Rough figures, taken from calculations and perturbed at random

Formula, Symmetry, Case, Functional, Remark, Result
HfZrO4, Pc, "N_O-Y_Zr pair, an ordered alloy", approximate HSE06, -, binding energy (positive if they attract) (N_O(+3) + Y_Zr(-1) → N_O–Y_Zr(+2)) -0.04 eV
wurtzite GaN, -, Li_Ga-Mn_Ga complex, approximate HSE06, -, fixed-charge binding energy (q = +1) 1.66 eV
zinc-blende GaAs, F-43m, Sn replacing a Ga atom beside Ga at an As site, approximate HSE06, Ga_As–Sn_Ga(-1) can rearrange into a lower defect, fixed-charge binding energy for Ga_As(-2) + Sn_Ga(+1) → Ga_As–Sn_Ga(-1) 1.33 eV
diamond (C), -, B_C-Si_C complex, approximate HSE06, -, binding energy (positive if they attract) (B_C(-1) + Si_C(0) + h⁺ → B_C–Si_C(0)) 0.41 eV
alpha-Al2O3, -, nearest-neighbour configuration of the Mg-on-Al substitution and the Cu_i defect, approximate HSE06, Mg_Al–Cu_i can rearrange into a lower defect, E_B (neutral) 7.94 eV
bulk hexagonal BN, -, B on N's site next to N on B's site, approximate HSE06, -, binding energy of the neutral pair 6.9 eV
β-Ga2O3, -, Cl at a site normally held by O as a nearest neighbour of a single Be atom replacing Ga, approximate HSE06, -, Fermi-level-dependent binding energy at the host's own trapped hole's level 0.34 eV
cuprite Cu2O, -, first-neighbour pair formed by a single Mg atom replacing Cu and substitutional Mg on the Cu site, approximate HSE06, the host may rearrange around Mg_Cu–Mg_Cu(0), "complex binding energy, Mg_Cu(0) + Mg_Cu(0) → Mg_Cu–Mg_Cu(0) 1.87 eV"
ferroelectric orthorhombic HfO2, -, single Sc atom replacing Hf as a nearest neighbour of the Si_Hf substitutional defect, approximate HSE06, -, binding energy (positive if they attract) (between neutral defects) -0.04 eV
zinc-blende InP, -, first-neighbour pair formed by an interstitial H atom and one H atom in an interstitial position, approximate HSE06, -, complex binding energy with E_F at the valence band's top -0.33 eV
zinc-blende CdTe, F-43m, Ag_Cd-V_Te complex, approximate HSE06, -, binding energy of the neutral pair 1.37 eV
β-Si3N4, -, C_Si substitution next to a vacancy on the N site, approximate HSE06, C_Si–v_N can rearrange into a lower defect, reaction energy gain for C_Si(0) + v_N(+1) → C_Si–v_N(+1) 3.15 eV
wurtzite BeO, P63mc, nearest-neighbour configuration of a vacancy on the Be sublattice and the Be monovacancy, approximate HSE06, v_Be–v_Be can rearrange into a lower defect, binding energy of the pair in charge state -1 0.61 eV
baddeleyite (ZrO2), -, Ge on Zr's site next to Ge on Zr's site, approximate HSE06, -, binding energy with pair and constituents neutral 0.43 eV
rutile TiO2, -, F substituting for O as a nearest neighbour of one F atom in place of a host O atom, approximate HSE06, sensitive to the host's soft mode, defect-pair binding energy for F_O(0) + F_O(0) → F_O–F_O(0) 0.13 eV
4H-SiC, -, fluorine substituting for carbon next to gallium substituting for silicon, approximate HSE06, -, binding energy (attraction positive) for F_C(+3) + Ga_Si(-1) → F_C–Ga_Si(+2) 1.86 eV
litharge-type SnO, -, yttrium at a tin site paired with substitutional yttrium on the tin sublattice, approximate HSE06, -, binding energy associated with Y_Sn(+1) + Y_Sn(+1) → Y_Sn–Y_Sn(+2) 0.25 eV
cubic Y2O3, -, substitutional N on the O site immediately neighbouring Ge on the Y sublattice, approximate HSE06, some electrons of Ge_Y–N_O(-3) may be the host's own; some electrons of Ge_Y(-2) may be the host's own, binding energy (positive if they attract) (Ge_Y(-2) + N_O(-1) → Ge_Y–N_O(-3)) 0.07 eV
bixbyite In2O3, -, nearest-neighbor pair of nitrogen in place of one oxygen atom and gallium in place of one indium atom, approximate HSE06, -, binding energy (positive if they attract) (Ga_In(0) + N_O(+1) → Ga_In–N_O(+1)) 0.45 eV
silicon, -, single Sn atom replacing Si paired with an extra Cr atom between lattice sites at nearest-neighbour distance, approximate HSE06, -, E_B (neutral) 0.07 eV
germanium, -, B on Ge's site next to interstitial F, approximate HSE06, -, binding energy for E_F pinned at mid-gap 0.69 eV
rhombohedral LaAlO3, -, Mg at an Al site paired with a Sr atom occupying a La site, approximate HSE06, the host may rearrange around Mg_Al–Sr_La(+2), binding energy (positive if they attract) (Mg_Al(+2) + Sr_La(0) → Mg_Al–Sr_La(+2)) 0.38 eV
wurtzite ZnO, -, Li_Zn-Na_Zn complex, approximate HSE06, a level of Li_Zn(0) may be missing; Li_Zn probably holds its hole too weakly here; a level of Na_Zn may be missing, binding energy of the complex formed via Li_Zn(0) + Na_Zn(-1) → Li_Zn–Na_Zn(-1) 0.64 eV
α-quartz SiO2, -, complex of B in place of one Si atom and a F_i interstitial, approximate HSE06, B_Si–F_i can rearrange into a lower defect; F_i can rearrange into a lower defect, association energy for B_Si(-1) + F_i(0) → B_Si–F_i(-1) 0.39 eV
cubic GaP, -, Zn on Ga's site next to interstitial H, approximate HSE06, -, binding energy associated with Zn_Ga(-1) + H_i(+1) → Zn_Ga–H_i(0) 0.9 eV
molybdenite (MoS2), P63/mmc, F_S-P_S pair, approximate HSE06, -, energy gain upon F_S(+1) + P_S(-1) → F_S–P_S(0) 0.57 eV
quartz-type GeO2, -, Hf_Ge substitution beside a F_O substitution, approximate HSE06, F_O–Hf_Ge(-1) has rearranged away from the named sites, binding energy (positive if they attract) (F_O(-1) + Hf_Ge(0) → F_O–Hf_Ge(-1)) 0.34 eV
"crystalline InGaZnO4, with Ga and Zn ordered in rows", -, Hf on In's site next to a vacancy of Ga, approximate HSE06, Hf_In–v_Ga can rearrange into a lower defect; v_Ga can rearrange into a lower defect, binding energy (positive if they attract) (Hf_In(+1) + v_Ga(-3) → Hf_In–v_Ga(-2)) 1.12 eV
zinc-blende ZnSe, F-43m, In_Zn-H_i complex, approximate HSE06, -, neutral binding energy 2.57 eV
wurtzite AlN, -, Ca_Al-Ca_Al complex, approximate HSE06, -, energy released by the reaction Ca_Al(-1) + Ca_Al(-1) → Ca_Al–Ca_Al(-2) -0.32 eV